Compound & Symmetry & Theory & Shear modulus [GPa] \\
\hline
Ac$_{2}$La$_{3}$Nb$_{5}$Si$_{5}$ & #12 & ML-DFT (r2SCAN) & 36 \\
Ta$_{4}$C$_{2}$AsP & #187 & ML-DFT (r2SCAN) & 151 \\
CuNi$_{2}$Ag$_{9}$O$_{6}$F$_{12}$ & #6 & ML-r²SCAN+U & 20 \\
Sn$_{7}$GePt$_{4}$O$_{24}$ & #191 & ML-DFT (r2SCAN) & 102 \\